Compound	Symmetry	Case	Method	Remark	Result
TlIn8Pb2	C2/m	-	ML-r2SCAN	-	formation energy per atom 0.0 eV per atom
Hf on 6H-SiC(0001)	-	-	ML-r²SCAN with HSE06 band edges	this method failed a lab check	electron Schottky barrier 0.8 eV
bismuth	R-3m	dilute limit of In doping	ML-r²SCAN+rVV10	-	enthalpy of solution from the pure element 0.3 eV
InSb/AlSb0.75As0.25 heterostructure, pseudomorphic on GaSb(001)	-	-	ML-HSE06 with spin–orbit coupling	this method failed a lab check	valence band lineup (first layer measured from the second layer) 0.8 eV